Values estimated by a neural network for materials that may not exist:

We ran ML-r2SCAN+rVV10 on AgMg (110)/NbB (111) (remark: this method failed a lab check) and found that its work of separation is 2.6 J/m².